Every entry in this file is a machine-learned estimate of what the listed functional would return, not a calculated or measured result. Some random noise has been added.

Result for a monovacancy with two P substituted in its first shell in silicon after capturing the Ti_i defect, estimated HSE06 level, trapping energy (energy released when the neutral cluster binds one more neutral interstitial): 3.07 eV.
Our estimated HSE06 estimate of the incremental binding energy (separate cluster and interstitial minus the combined complex, all neutral) for interstitial Co trapped by a monovacancy with three Mg substituted in its first shell in Si is about 2.53 eV.
The defect-pair binding energy (all species neutral, positive for attraction) that estimated HSE06 assigns to a defect pair in silicon with substitutional Ti on the Si site next to an extra Au atom between lattice sites is 2.9 eV.
Going by estimated HSE06, the pair dissociation energy (energy needed to split the neutral pair into isolated neutral defects) for one C atom in an interstitial position immediately neighbouring the Cu interstitial in germanium should be about 1.2 eV.
Question: For a defect pair in zinc-blende AlAs with one Ni atom in an interstitial position next to the Be_Al substitutional defect, what is the neutral-state binding energy in estimated HSE06? Answer: 1.72 eV.
